Estimates, from a fitted model

# ML-estimated volume per atom [Å³]; ML-estimated Debye temperature [K]
Er4InNi2Ge3.99Si0.01 [C2/m]: 19.31, 296
Rb3As2S11: 28.0, 181
LiCa4(CN2)3 [Im-3m]: 13.83, 475
Pr9Sc3ClO17: 15.69, 403
K10Zn4Ge4Te17: 33.5, 156
Li2Cu2TeO6: 10.49, 448
Si4SnH8Br4O2: 19.19, 171
CePd2Sn: 20.5, 197
TlCSIN: 25.8, 126
Na3AgAsPdF13: 13.62, 270
KLiCaGe4O11: 13.83, 414
K3YC3O9: 14.31, 362
Mg2V0.4As1.6O7 [C2/m]: 12.07, 531
Co2CuH7PO9: 8.84, 448
SmHfGe: 23.2, 256
AgIn2OsS2: 20.4, 221